Machine-learning estimates, not calculations

formula & symmetry & system & theory & migration barrier [eV] \\
\hline
θ-Al₂O₃ & C2/m, No. 12 & diffusion of interstitial Ru, charge state +2 & ML-estimated r2SCAN meta-GGA & 1.25 \\
Si & - & diffusion of interstitial In, charge state -1 & ML-estimated HSE06 hybrid DFT & 1.1 \\
rutile GeO₂ & P4₂/mnm, No. 136 & diffusion of Ge-site Fe via Ge vacancies, charge state 0 & ML-r2SCAN meta-GGA & 3.23 \\
ZrO2 & P21/c & vanadium migration by the interstitial mechanism, monoclinic, charge +3 & ML-predicted r2SCAN meta-GGA & 2.31 \\
Ga2O3 & C2/m & W migration by the vacancy mechanism, β-phase, on Ga's site, paired with a vacancy of Ga, charge 0 & ML-estimated r2SCAN meta-GGA & 2.79 \\
aluminum nitride (AlN) & - & diffusion of interstitial Mo, charge state +1 & ML-estimated r2SCAN meta-GGA & 2.03 \\
orthorhombic Si₂N₂O & Cmc2₁, No. 36 & diffusion of interstitial C, charge state 0 & ML-r2SCAN meta-GGA & 2.08 \\
fluorite-type CaF₂ & Fm3̄m, No. 225 & diffusion of interstitial Pt, charge state 0 & estimated r2SCAN meta-GGA & 1.28 \\
GaSb & F-43m & Ni migration by the vacancy mechanism, zinc-blende, on Ga's site, paired with a vacancy of Ga, charge +1 & ML-predicted HSE06 hybrid DFT & 1.33 \\
zinc telluride (ZnTe) & - & diffusion of interstitial Cr, charge state 0 & ML-predicted HSE06 hybrid DFT & 0.65 \\
cuprite Cu₂O & Pn3̄m, No. 224 & diffusion of interstitial Au, charge state +1 & estimated HSE06 hybrid DFT & 0.48 \\
Ge & - & diffusion of interstitial Co, charge state 0 & estimated HSE06 hybrid DFT & 0.17 \\
rhombohedral AlLaO₃ & R3̄c, No. 167 & diffusion of interstitial Pt, charge state 0 & ML-r2SCAN meta-GGA & 1.47 \\
rutile SnO₂ & P4₂/mnm, No. 136 & diffusion of Sn-site Re via Sn vacancies, charge state -4 & surrogate r2SCAN meta-GGA & 3.36 \\
tetragonal SnO & P4/nmm, No. 129 & diffusion of interstitial C, charge state +4 & estimated r2SCAN meta-GGA & 1.17 \\
zinc-blende BAs & F4̄3m, No. 216 & diffusion of interstitial Sb, charge state -1 & surrogate r2SCAN meta-GGA & 1.64 \\